# Surrogate-model predictions (not simulated directly)

[ML-hybrid DFT (HSE06)] F6InVZn (22-1) [C2], from the bulk band edges: valence band maximum below the vacuum level = 6.90 eV
[ML-r2SCAN, quasi-harmonic to first order] B8Be2C16Ti7 [Pmn21]: r2SCAN-calculated average linear thermal expansivity at T = 300 K = 4.9 ppm/K
[an ML model of a dielectric-dependent hybrid + SOC] La0.5Y0.5Sc0.75Lu0.25O3/YScO3 on Sr0.5Ca0.5ZrO3(001) (remark: this method failed a lab check): valence band offset of La0.5Y0.5Sc0.75Lu0.25O3 with respect to YScO3 = 0.05 eV
[ML-DFT (r2SCAN)] Zr2Ti2Cd6W3O23 [P-4]: isotope-pure κ_ph at T = 300 K, averaged over directions (BTE, r2SCAN) = 2.04 W/(m·K)